Values estimated by a neural network for materials that may not exist (not first-principles results)

Crystal	Symmetry	Case	Method	Remark	Result
NbNi₂Te₃ bilayer	-	-	ML-r²SCAN+rVV10	this method failed a lab check	work of separation 0.36 J/m²
Ho2MgSiO6	Pmc21	-	ML-HSE06	-	electronic permittivity 3.3
InP(100) covered by Pd₃Sn	-	-	ML-r²SCAN	-	interface energy 0.4 J/m²
BiKO₈S₂	#148	-	ML-r²SCAN	-	hole mass 6 m_e
a-SiO₂/samarium oxide/a-HfO₂ heterostructure with an interlayer cation sheet density of 3.6×10¹⁴ cm⁻²	-	-	ML-r²SCAN	a learned potential made the glass; this method failed a lab check; the HfO2 is largely crystalline	threshold shift -0.49 V
KNaO₂Sr	#15	-	ML-r²SCAN	without LO-TO splitting	top optical phonon 420 cm⁻¹
Cu₃MgNi₄O₁₂	#204	-	ML-r²SCAN+U	-	bulk modulus 216 GPa
barium metal (Ba)	#194	dilute As impurity	ML-r²SCAN	-	heat of solution from its element -2.0 eV
HgNa₂Se₄Si	#121	-	ML-r²SCAN	-	electronic permittivity by r2SCAN 6.1
a-SiO₂-MgO (molar ratio 69:31)	-	-	ML-HSE06	a learned potential made the glass	estimated gap with tail states 5.5 eV
Li(110) on TiO2(101) (rutile structure)	-	-	ML-r²SCAN+rVV10 with HSE06 band edges	-	electron barrier 0.2 eV
NdOCl bilayer	-	-	ML-r²SCAN+rVV10	this method failed a lab check	work of separation 0.37 J/m²